Estimated by a model fitted to DFT

formula & functional & remark & work of separation [J/m²] \\
\hline
I-42d MgSiAs2(100) on Cm InGa3N4(010) [wurtzite (11-20)] & ML-estimated r2SCAN+rVV10 & - & 1.89 \\
CuPd(110) on HfO2(110) (polar orthorhombic hafnia structure) & ML-estimated r2SCAN+rVV10 & this method failed a lab check: a work of adhesion's change between two substrates & 1.62 \\